Estimated by a model fitted to DFT

[ML-estimated r2SCAN] O2 Sn1 (P4_2/mnm, No. 136), bismuth interstitial migration, rutile, 3+ charge state: migration barrier = 1.49 eV
[ML-predicted r2SCAN] Cu2 O1 (Pn-3m, No. 224), germanium interstitial migration, cuprite, 4+ charge state: migration barrier = 0.83 eV
[ML-HSE06] monoclinic ZrO2 (P21/c), B on Zr's site next to interstitial Zr: pairing energy (B_Zr[-1] + Zr_i[+4] → (B_Zr-Zr_i)[+3], positive means attraction) = 2.95 eV
[ML-estimated HSE06] wurtzite ZnO, As_O-Va_O pair (remark: shallow levels aren't counted): trap level Et − Ev (+3/+2) = 0.15 eV
[ML-HSE06] cubic BAs (F-43m, No. 216), As_B-S_As pair (remark: shallow levels aren't counted): trap depth Ec − Et (+1/-1) = 0.23 eV
[ML-predicted HSE06] diamond cubic Si (Fd-3m), Bi on Si's site next to Hf on Si's site: pairing energy (neutral defects, positive means attraction) = 0.09 eV
[estimated HSE06] 4H-SiC, Sc_C-F_i pair: pairing energy (Sc_C[-1] + F_i[-1] → (Sc_C-F_i)[-2], positive means attraction) = 0.37 eV
[ML-HSE06] zinc-blende InP (F-43m, No. 216), Ga_P-Si_In pair (remark: shallow levels aren't counted): trap level Et − Ev (0/-1) = 0.85 eV